Surrogate-model predictions

{"formula": "α-Al₂O₃", "case": "Cuᵢ-Si_O", "xc": "ML-predicted DFT-HSE06", "binding energy E_b (Si_O²⁻ + Cuᵢ⁻ -> (Si_O–Cuᵢ)³⁻, positive if bound) [eV]": 1.04}
{"formula": "wurtzite AlN", "sg": "P63mc", "case": "Fe on Al's site next to W on Al's site", "xc": "ML-predicted DFT-HSE06", "binding energy E_b (Fe_Al⁰ + W_Al³⁺ -> (Fe_Al–W_Al)³⁺, positive if bound) [eV]": -0.13}
{"formula": "InGaZnO₄", "sg": "P2/m, #10", "case": "Lu_In-Ag_Zn, ordered alloy", "xc": "ML-predicted DFT-HSE06", "remark": "shallow levels aren't counted", "acceptor ionization energy (0/-) [eV]": 0.96}
{"formula": "α-quartz SiO2", "sg": "P3221", "case": "Ba on Si's site next to P on Si's site", "xc": "surrogate DFT-HSE06", "remark": "shallow levels aren't counted", "acceptor ionization energy (0/-) [eV]": 2.53}
{"formula": "4H-SiC", "sg": "P6₃mc, #186", "case": "Cᵢ-Bi_C", "xc": "ML-DFT-HSE06", "binding energy E_b (E_F at the CBM, positive if bound) [eV]": 0.92}
{"formula": "zinc blende AlAs", "sg": "F4̄3m, #216", "case": "Zrᵢ migration, charge state +4", "xc": "surrogate DFT-r2SCAN", "migration barrier [eV]": 2.23}
{"formula": "hexagonal GaN", "case": "Gaᵢ-V_N", "xc": "surrogate DFT-HSE06", "binding energy E_b (E_F at the CBM, positive if bound) [eV]": 3.41}
{"formula": "fluorite-type CoSi₂", "sg": "Fm3̄m, #225", "case": "vacancy-mediated Mo diffusion on the Si sublattice", "xc": "ML-estimated DFT-r2SCAN", "migration barrier [eV]": 2.13}
{"formula": "tetragonal SrTiO3", "sg": "I4/mcm", "case": "La on Sr's site next to Zn on Sr's site", "xc": "estimated DFT-HSE06", "binding energy E_b (La_Sr⁺ + Zn_Sr⁺ -> (La_Sr–Zn_Sr)²⁺, positive if bound) [eV]": -0.06}
{"formula": "ZnTe", "sg": "F4̄3m, #216", "case": "P_Te-Ag_Zn", "xc": "ML-estimated DFT-HSE06", "binding energy E_b (Ag_Zn⁰ + P_Te⁻ -> (Ag_Zn–P_Te)⁻, positive if bound) [eV]": 0.18}
{"formula": "diamond-cubic Ge", "sg": "Fd3̄m, #227", "case": "Geᵢ-As_Ge", "xc": "ML-estimated DFT-HSE06", "remark": "shallow levels aren't counted", "donor ionization energy (+/0) [eV]": 0.13}
{"formula": "CuAu-I ordered In₀.₅Ga₀.₅As", "case": "Sr_Ga-Mg_In, ordered alloy", "xc": "ML-DFT-HSE06", "binding energy E_b (Mg_In⁻ + Sr_Ga⁻ -> (Mg_In–Sr_Ga)²⁻, positive if bound) [eV]": -0.25}